According to ML-r2SCAN, trigonal V2RuBaO8 in P-3, no. 147 has a hole density-of-states effective mass of 10.6 m0. At the ML-r2SCAN+rVV10 level, monoclinic Ti6H12ClNaO3 in P21, no. 4 shows a hole density-of-states effective mass of 9.0 m0. At the ML-r2SCAN+rVV10 level, triclinic C12H12Br3Se2Sb in P-1, no. 2 shows a hole density-of-states effective mass of 5.6 m0. According to ML-HSE06 with spin–orbit coupling, rhombohedral ordered Sn0.25Si0.75Se in R3m, no. 160 has a hole density-of-states effective mass of 0.88 m0. At the ML-r2SCAN+rVV10 level, triclinic CaGe2Pb6I18 in P-1, no. 2 shows a hole density-of-states effective mass of 2.34 m0. At the ML-r2SCAN+U level, triclinic GaV7Mn3O20 in P1, no. 1 shows a hole density-of-states effective mass of 7.2 m0. At the ML-r2SCAN level, monoclinic Zn2SrBa3I12 in P21/c, no. 14 shows a hole density-of-states effective mass of 3.44 m0. According to ML-r2SCAN+U, monoclinic Sn3MnO7 in P21, no. 4 has a hole density-of-states effective mass of 11.9 m0. At the ML-r2SCAN level, triclinic Ga2SrSiS6 in P1, no. 1 shows a hole density-of-states effective mass of 3.69 m0. At the ML-r2SCAN level, monoclinic Sr2HgB2O6 in C2/m, no. 12 shows a hole density-of-states effective mass of 4.1 m0. At the ML-r2SCAN level, CaZnSi2O6 in C2/c shows a hole density-of-states effective mass of 5.6 m0. According to ML-r2SCAN+rVV10, triclinic Fe2Na2Ge2P4Se12S3 in P-1, no. 2 has a hole density-of-states effective mass of 8.3 m0.